Learned estimates of DFT results for real and hypothetical materials.

formula	theory	remark	estimated Tauc gap [eV]
amorphous Hf75Ta17Ti8 oxide	ML-r²SCAN with HSE06's shift	a learned potential made the glass; this method failed a lab check	4.54
amorphous magnesium germanium oxide (Mg<sub>0.72</sub>Ge<sub>0.28</sub>O<sub>1.28</sub>)	ML-r²SCAN with HSE06's shift	a learned potential made the glass; this method failed a lab check	4.18
a-ZrCaON (31 at.% Zr, 4.2 at.% Ca, 61.5 at.% O and 3.2 at.% N)	ML-r²SCAN with HSE06's shift	a learned potential made the glass; this method failed a lab check	4.32
amorphous lanthanum zirconium yttrium silicon oxide (La<sub>0.58</sub>Zr<sub>0.27</sub>Y<sub>0.09</sub>Si<sub>0.06</sub>O<sub>1.665</sub>)	ML-r²SCAN with HSE06's shift	a learned potential made the glass; this method failed a lab check	5.24
a-K-S-As-Se (29 at.% S, 20 at.% As and 18 at.% Se, balance K)	ML-r²SCAN with HSE06's shift	a learned potential made the glass; this method failed a lab check	2.26
a-Te-Sb-Se (25 at.% Sb and 23 at.% Se, balance Te)	ML-r²SCAN with HSE06's shift	a learned potential made the glass; this method failed a lab check	0.68
amorphous Zr53Hf28La19 oxide	ML-r²SCAN with HSE06's shift	a learned potential made the glass; this method failed a lab check	5.23
amorphous Ge33In22Se28Te17	ML-r²SCAN with HSE06's shift	a learned potential made the glass; this method failed a lab check	0.42
amorphous Ge91W9 oxide	ML-r²SCAN with HSE06's shift	a learned potential made the glass; this method failed a lab check	4.85
amorphous Si63Al25Sr12 oxide	ML-r²SCAN with HSE06's shift	a learned potential made the glass; this method failed a lab check	6.66
a-SiBPAlON (25.7 at.% Si, 5.4 at.% B, 3.5 at.% P, 3.8 at.% Al, 37 at.% O and 24.6 at.% N)	ML-r²SCAN with HSE06's shift	a learned potential made the glass; this method failed a lab check	5.34
a-Se-Si-Sb-S (27 at.% Si, 21 at.% Sb and 2 at.% S, balance Se)	ML-r²SCAN with HSE06's shift	a learned potential made the glass; this method failed a lab check	1.46
a-Te-Se-As (30 at.% Se and 14 at.% As, balance Te)	ML-r²SCAN with HSE06's shift	a learned potential made the glass; this method failed a lab check	0.70
amorphous Ta52Si48 oxide	ML-r²SCAN with HSE06's shift	a learned potential made the glass; this method failed a lab check	5.07
amorphous titanium yttrium silicon oxide (Ti<sub>0.44</sub>Y<sub>0.28</sub>Si<sub>0.28</sub>O<sub>1.86</sub>)	ML-r²SCAN with HSE06's shift	a learned potential made the glass; this method failed a lab check	4.39
amorphous Ni75Fe25 oxynitride with 39% N	ML-r²SCAN with HSE06's shift	a learned potential made the glass; this method failed a lab check	2.99